Machine-learning estimates, not calculations

crystalline InGaZnO4, with Ga and Zn ordered in rows, Sr on the Ga site beside Ag substituting for Zn by surrogate HSE06 (remark: shallow levels aren't counted) → transition level above valence band (-1/-2) 1.4 eV
beta-Ga2O3, F on O's site next to interstitial Li by estimated HSE06 → binding energy in the neutral charge state -0.39 eV